# Values estimated by a neural network for possibly hypothetical materials (not first-principles results)

ML-DFT-r2SCAN gives ZrW2Ge6 (space group P6/mmm) a resistivity at 300 K of 58 μΩ cm.

ML-r²SCAN+rVV10 predicts that one dysprosium and one scandium atom with their lattice sites swapped in K3Dy2ScS6 (space group C2/m) (charge: 0) has an energy to exchange two nearby atoms of 0.05 eV.

ML-DFT-PBEsol predicts that the (101) surface of TbRhSi (space group Pnma) has a surface energy of 1.27 J/m2.

ML-r²SCAN+rVV10 gives Mg2CdZn2O5 (space group Imm2) a formation energy of -2.06 eV/atom.

ML-r²SCAN with HSE06 band edges gives K on Ba's site in Ba2Ca(BO3)2 (space group C2/m) (in the growth that favours it most) (remark: further charges may be stable) a formation energy with Fermi level in mid gap of -0.87 eV.

ML-RPBE predicts that the (100) surface of LuIrTa2O8 (space group P-421m) has an adsorption energy of H by RPBE of -0.77 eV.

ML-r²SCAN+rVV10 gives ZrAl3(101)/ZnO(11-20) (remark: this method failed a lab check) a work of separation of 2.33 J/m².

ML-r²SCAN+rVV10 gives amorphous Si0.65Al0.35O0.8N0.68 (remark: a learned potential made the glass) a density of 2.89 g/cm³.

ML-DFT-r2SCAN predicts that BaAl2SiO5 (space group P-1) has a shear modulus of 33.9 GPa.

ML-DFT-HSE06 predicts that amorphous Ga20Ge8Si17Te55 (at.%) (remark: a learned potential made the glass) has a predicted gap without tail states of 1.67 eV.

ML-DFT-r2SCAN gives Sc5CuGe4 (space group P4/mmm) a formation energy of -0.71 eV/atom.

ML-DFT-r2SCAN predicts that CaZr4O9 (space group C2/m) has a static dielectric constant of 21.7.

ML-DFT-r2SCAN gives TiRh3 (space group Pm) a resistivity at 300 K of 20.5 μΩ cm.

ML-DFT-r2SCAN gives one gallium and one nickel atom with their lattice sites swapped in Ni2ZrGa (space group Fm-3m) (charge: 0) an energy to exchange two nearby atoms of 1.25 eV.

ML-DFT-HSE06 predicts that Ge-site Co in Sr5Ge2N6 (space group C2/c) (remark: further charges may be stable) has a transition level above valence band (0/-1) of 1.28 eV.

ML-HSE06 on a learned potential's paths predicts that O vacancy diffusion in Bi2Se2O (space group R-3m) (ion charge: -2, path: the easiest) has a migration barrier of 0.81 eV.